Estimates, from a fitted model

For each compound: ML-estimated phonon thermal conductivity [W/(m K)]; ML-estimated bulk modulus [GPa]; ML-estimated Young's modulus [GPa]
BaAu1.05Ge2.95 = 2.32 72 89
Al₂Cd₅Sb₆ = 1.33 47.5 56
ZrRhIn = 3.83 137 126
TaRhSn = 11.3 167 195
Tl₀.₉₉Na₀.₀₁GaSe₂ = 0.59 29.3 39.9
K₂MgZnSbP = 1.76 30.7 51
SrMgSiO₄ (P2₁/m) = 3.02 102 140
YbBi2Ni2 = 2.31 76 74